# A fitted model's guesses for materials that may not exist (not simulated directly)

ML-DFT (r2SCAN) predicts that melt-quenched amorphous 58.5Ta2O5·30.2B2O3·11.3SiO2 (remark: a learned potential made the glass) has a total dielectric constant (electronic + ionic) of 12.3.
ML-DFT (r2SCAN) predicts that Ta2MoCN2 [I4/mmm, tetragonal] has a compression modulus of 355 GPa.
ML-DFT (r2SCAN) predicts that a-SiO2/a-HfO2 (oxide layer: 50% Ag + 50% Lu) (remark: a learned potential made the glass; this method failed a lab check; the HfO2 is largely crystalline) has a shift in threshold voltage of -0.804 V.
ML-hybrid DFT (HSE06) gives Cl replacing O in zinc orthostannate (Zn2SnO4) [Imma, orthorhombic] (remark: further charges may be stable) a (0/+) charge transition level above the VBM of 2.80 eV.